compound  space group  case  functional  remark  result
Ca2 N8 Si5(10-1)  #4  -  ML-DFT-r2SCAN  -  surface energy 1.98 J/m2
non-crystalline C<sub>59</sub>B<sub>41</sub> (density 2.981 g/cm³)  -  -  ML-r2SCAN+rVV10  a learned potential made the glass  formation energy 0.48 eV/atom
Sb3 Te6 Y1  #182  -  ML-DFT-r2SCAN  -  shear modulus 12.8 GPa
As1 In3 Te3  #8  In–Te antisite pair, charge: 0  ML-DFT-r2SCAN  -  energy to exchange two nearby atoms 2.18 eV
Mo1 Se12 Y6  #148  hydrogen in an interstitial position (H<sub>i</sub>)  ML-DFT-HSE06  further charges may be stable  transition level above valence band (+1/0) 0.73 eV
Rh3 V1(10-11)  #148  -  ML-RPBE  -  adsorption energy of O by RPBE -0.62 eV
PtSn<sub>2</sub>/c-BN (001) contact  -  -  ML-DFT-r2SCAN  -  interface energy 4.84 J/m²
Ag1 Mn1 Na1 Te2  #156  -  ML-r2SCAN and r2SCAN+rVV10  -  electronic permittivity 7.28
non-crystalline Al<sub>2</sub>O<sub>3</sub>-TiO<sub>2</sub>-SrO (39.9 mol% Al<sub>2</sub>O<sub>3</sub> and 19.6 mol% SrO, balance TiO<sub>2</sub>)  -  -  ML-r2SCAN+rVV10  a learned potential made the glass  Young's modulus 114 GPa
C<sub>12</sub>H<sub>21</sub>NO(130)  #4  from the bulk band edges  ML-DFT-HSE06  -  ionization energy 5.86 eV
K3ThCl7  Cm  -  ML-r2SCAN+rVV10  -  mean electron mass 18.3 m_e
As1 O15 P5  #11  -  ML-r2SCAN+rVV10  -  predicted band gap 2.79 eV
amorphous As22Ge7Se71  -  -  ML-r2SCAN+rVV10  a learned potential made the glass  density 4.30 g/cm³
Ga1 K6 Na3 Sb4  #194  carbon atom occupying an antimony lattice site (C<sub>Sb</sub>)  ML-r2SCAN+rVV10 with HSE06 band edges  further charges may be stable  transition level above valence band (0/-1) 1.18 eV
C<sub>6</sub>H<sub>4</sub>BF<sub>3</sub>N<sub>2</sub>Se  #2  -  ML-DFT-HSE06  -  predicted band gap 2.49 eV
YC<sub>2</sub>/BAs (110) contact  -  -  ML-DFT-r2SCAN  -  interface energy 0.05 J/m²